C21H17NO (space group P21)
functional: ML-HSE06 hybrid DFT
electronic part of the relative permittivity (ε$_{el}$): 3.01

BaCeAlS$_{4}$ (space group P2$_{1}$/m, No. 11)
functional: ML-r2SCAN and r2SCAN+rVV10
electronic part of the relative permittivity (ε$_{el}$): 5.19

CuZnGa$_{2}$Pb$_{3}$BO$_{8}$ (space group Pc, No. 7)
functional: ML-r2SCAN meta-GGA
electronic part of the relative permittivity at the r²SCAN level: 5.47

C$_{14}$H$_{12}$O$_{6}$S$_{3}$ (space group C2/c, No. 15)
functional: ML-HSE06 hybrid DFT
electronic part of the relative permittivity (ε$_{el}$): 3.17

Ca$_{2}$La$_{2}$O$_{5}$ (space group P-1, No. 2)
functional: ML-r2SCAN meta-GGA
electronic part of the relative permittivity at the r²SCAN level: 3.94

scandium tantalate (space group P2/c, No. 13)
functional: ML-HSE06 hybrid DFT
electronic part of the relative permittivity (ε$_{el}$): 4.26

CsRbLi4As2 (space group Pmm2)
functional: ML-HSEsol
electronic part of the relative permittivity (ε$_{el}$): 5.34

La3ScAl2O9 (space group P-3m1)
functional: ML-HSE06 hybrid DFT
electronic part of the relative permittivity (ε$_{el}$): 4.30

BaMnSnS$_{4}$ (space group Fdd2, No. 43)
functional: ML-r2SCAN and r2SCAN+rVV10
electronic part of the relative permittivity (ε$_{el}$): 4.99

SrAg$_{2}$CTeS$_{3}$ (space group P1, No. 1)
functional: ML-r2SCAN meta-GGA
electronic part of the relative permittivity (ε$_{el}$): 6.70

AuGa$_{2}$AsSe$_{2}$ (space group I-4m2, No. 119)
functional: ML-HSE06 hybrid DFT
electronic part of the relative permittivity (ε$_{el}$): 9.7

Ca$_{3}$Fe$_{4}$O$_{9}$ (space group P-1, No. 2)
functional: ML-r2SCAN meta-GGA
electronic part of the relative permittivity (ε$_{el}$): 5.04

GaO(OLi) (space group Pnma)
functional: ML-HSE06 hybrid DFT
electronic part of the relative permittivity (ε$_{el}$): 3.39

Ba$_{2}$CuSi$_{2}$O$_{7}$ (space group P-42$_{1}$m, No. 113)
functional: ML-HSE06 hybrid DFT
electronic part of the relative permittivity (ε$_{el}$): 2.92

CdB2O4 (space group P63)
functional: ML-r2SCAN meta-GGA
electronic part of the relative permittivity (ε$_{el}$): 3.44

GaAl4P5 (space group P21)
functional: ML-r2SCAN meta-GGA
electronic part of the relative permittivity (ε$_{el}$): 7.79

Rb$_{2}$KThO$_{4}$ (space group P2$_{1}$/m, No. 11)
functional: ML-HSE06 hybrid DFT
electronic part of the relative permittivity (ε$_{el}$): 2.94

NaBiSe2 (space group I41/amd)
functional: ML-r2SCAN meta-GGA
electronic part of the relative permittivity (ε$_{el}$): 17.9

Rb$_{2}$Ni$_{3}$S$_{4}$ (space group Fmmm, No. 69)
functional: ML-HSE06 hybrid DFT
electronic part of the relative permittivity (ε$_{el}$): 5.17

Ga$_{5}$Al$_{7}$O$_{17}$ (space group Cm, No. 8)
functional: ML-r2SCAN meta-GGA
electronic part of the relative permittivity at the r²SCAN level: 3.41

Ra$_{8}$Sb$_{4}$O$_{17}$ (space group Cm, No. 8)
functional: ML-r2SCAN meta-GGA
electronic part of the relative permittivity at the r²SCAN level: 4.04

Rb$_{2}$AlGaTe$_{2}$Se$_{2}$ (space group C2/m, No. 12)
functional: ML-r2SCAN meta-GGA
electronic part of the relative permittivity at the r²SCAN level: 4.58

Ba$_{6}$Sr$_{4}$V$_{6}$O$_{25}$ (space group P3, No. 143)
functional: ML-r2SCAN meta-GGA
electronic part of the relative permittivity (ε$_{el}$): 3.59

In(TeO$_{3}$)F (space group P2$_{1}$/c, No. 14)
functional: ML-r2SCAN and r2SCAN+rVV10
electronic part of the relative permittivity (ε$_{el}$): 3.79